Estimates, from a fitted model

For each compound: ML-estimated linear thermal expansion coefficient [10⁻⁶/K]; ML-estimated highest phonon frequency [cm-1]; ML-estimated formation enthalpy [eV atom⁻¹]; ML-estimated hardness [GPa]
CuMg(GeO₃)₂ | 7.6, 860, -2.00, 9
Gd₅Al₃ | 13.2, 230, -0.42, 2.7
Fe₀.₇₁Rh₀.₂₉ | 9.9, 280, -0.10, 3.0
AsSRh | 7.6, 390, -0.73, 12
HgTe₀.₇₅Se₀.₂₅ | 5.1, 160, -0.17, 0.35
MgSeBr₄ | 28.3, 310, -0.94, 0.9
Ti3SnO8 | 6.9, 820, -2.92, 9
Y₃Si₂ | 11.0, 310, -0.85, 5.8
BeGa₂O₄ | 7.6, 870, -2.52, 15
V0.4Ta0.6 | 7.2, 300, -0.06, 4.4
Y₂.₈₅Sr₀.₁₅GaO₆ | 10.1, 700, -3.53, 10
AlRhO₃ | 6.3, 730, -2.16, 20
Ti3Ga4Ge3Te18 | 14.2, 290, -0.46, 1.8
V₀.₆Mo₀.₄ | 7.8, 310, -0.11, 4.5
NbNi₂HO₅ | 10.4, 1700, -1.87, 7.7
Ti₂VGe₄ | 12.1, 340, -0.49, 7.1